* bilayer of Ti5P2Te4: ML-r²SCAN+rVV10 (remark: this method failed a lab check) interlayer separation energy 0.379 J/m^2
* bilayer of Ca3Cu2O4Cl2: ML-r²SCAN+rVV10 (remark: this method failed a lab check) interlayer separation energy 0.323 J/m^2
* bilayer Zr2PS2: ML-r²SCAN+rVV10 (remark: this method failed a lab check) interlayer separation energy 0.327 J/m^2
* bilayer of SnGa2S4: ML-r²SCAN+rVV10 (remark: this method failed a lab check) interlayer separation energy 0.331 J/m^2
* bilayer of TaTe2: ML-r²SCAN+rVV10 (remark: this method failed a lab check) interlayer separation energy 0.413 J/m^2
* bilayer of AgC2N2H2Te2Cl: ML-r²SCAN+rVV10 (remark: this method failed a lab check) interlayer separation energy 0.336 J/m^2
* bilayer of Bi2O3: ML-r²SCAN+rVV10 (remark: this method failed a lab check) interlayer separation energy 0.414 J/m^2
* bilayer of MnTe: ML-r²SCAN+rVV10 (remark: this method failed a lab check) interlayer separation energy 0.318 J/m^2